All values below are estimates from a machine-learned model of what the named method would give, not calculations or measurements. Some random noise has been added.

For the Ti_i defect next to a single Co interstitial in BN (F-43m) (remark: all defects neutral), the defect-pair binding energy at the ML-predicted HSE06 level of theory is about 3.50 eV.
For a defect pair in cuprite Cu2O with substitutional N on the O site next to substitutional Au on the Cu site, we find the ML-predicted HSE06 neutral-state binding energy to be about 0.8 eV.
Result for the Sb_Ti substitutional defect adjacent to Sb at a site normally held by O in rutile TiO2, ML-predicted HSE06 level, pair binding energy (neutral charge states, negative if unbound): 2.49 eV.
For an extra B atom on the monolayer taken up by a single S vacancy in monolayer MoS2, ML-predicted HSE06 gives the binding energy (cost of moving the two defects far apart, all species neutral) as 3.4 eV.
Note that the ML-predicted HSE06 neutral binding energy (referenced to the two isolated neutral defects, positive if pairing is favoured) for a single Ru atom replacing W and one Al atom adsorbed on the sheet side by side in monolayer WSe2 is 2.0 eV.
What does ML-predicted HSE06 give for the pair binding energy (energy of the isolated neutral defects minus that of the neutral pair) of the Cl_i defect taken up by a vacancy on the Ga sublattice in zinc-blende GaP? 2.7 eV.
The ML-predicted HSE06 binding energy (energy released when two neutral defects form a neutral pair) for Bi on the O sublattice adjacent to Nb on the Al sublattice in rhombohedral LaAlO3 is 2.44 eV.
The ML-predicted HSE06 result for the binding energy (energy released when two neutral defects form a neutral pair) of a pair of adjacent defects in rhombohedral LaAlO3 comprising Ge at a site normally held by Al and Zn substituting for La is 4.0 eV.
The complex binding energy (sum of the two neutral formation energies minus that of the neutral pair) for the Mo_i defect and an interstitial N atom on neighbouring sites in GaSb (F-43m), according to ML-predicted HSE06, is 2.4 eV.
For a system consisting of the Sc_i defect adjacent to one F atom in place of a host Se atom in WSe2 (P63/mmc), the ML-predicted HSE06 binding energy (separated minus paired, all defects neutral) is 1.7 eV.
